Estimated by a model fitted to DFT

* Si (elemental silicon), Cl in an interstitial position neighboring Na in an interstitial position: estimated hybrid DFT (HSE06) (remark: shallow levels aren't counted) charge-state transition level (0/1+) referenced to the VBM 0.86 eV
* corundum aluminum(III) oxide, Pt diffusing interstitially, charge state +1: surrogate DFT (r2SCAN) migration barrier 1.86 eV
* 4H-carborundum in P6₃mc, Sb replacing Si neighboring a native C interstitial: ML-predicted hybrid DFT (HSE06) binding energy E_b (energy cost of separating the pair) for (Sb_Si-Cᵢ)•• from Sb_Si• + Cᵢ• -0.75 eV
* monoclinic HfO2 in P21/c, Fe on Hf's site next to W on Hf's site: ML-hybrid DFT (HSE06) (remark: shallow levels aren't counted) charge-state transition level (0/1+) referenced to the VBM 2.77 eV
* tetragonal zirconium(IV) oxide, C diffusing interstitially, charge state +4: surrogate hybrid DFT (HSE06) migration barrier 1.58 eV
* GaN (gallium mononitride), Cr in an interstitial position neighboring H in an interstitial position: ML-estimated hybrid DFT (HSE06) (remark: shallow levels aren't counted) charge-state transition level (1+/2+) under the CBM 1.56 eV
* diamond-cubic carbon, Ti diffusing interstitially, charge state +2: surrogate DFT (r2SCAN) migration barrier 1.43 eV
* A-lanthanum sesquioxide, B replacing La neighboring C replacing La: ML-hybrid DFT (HSE06) (remark: shallow levels aren't counted) charge-state transition level (5-/3-) referenced to the VBM 4.44 eV
* cubic Y2O3 in Ia-3, Ni on Y's site next to Si on Y's site: estimated hybrid DFT (HSE06) (remark: shallow levels aren't counted) charge-state transition level (2-/1-) under the CBM 0.77 eV
* GaAs (gallium monoarsenide), Hf replacing Ga neighboring Hf replacing Ga: surrogate hybrid DFT (HSE06) binding energy E_b (energy cost of separating the pair) for neutral pair from neutral constituents -0.12 eV
* α-quartz silicon(IV) oxide, F replacing O neighboring I replacing O: ML-estimated hybrid DFT (HSE06) binding energy E_b (energy cost of separating the pair) for neutral pair from neutral constituents 3.49 eV
* hexagonal boron nitride, Al replacing B neighboring Hf replacing B: ML-estimated hybrid DFT (HSE06) binding energy E_b (energy cost of separating the pair) for neutral pair from neutral constituents 0.66 eV